Machine-learning estimates, not calculations

[surrogate HSE06] 3C-carborundum, Ge substituting for Si neighboring Ge substituting for C (remark: shallow levels aren't counted): (+/0) level relative to the valence band maximum = 0.33 eV
[ML-estimated HSE06] m-hafnium dioxide, Cu interstitial neighboring Ag substituting for Hf: association energy (neutral pair from neutral constituents, energy released on pairing) = 6.79 eV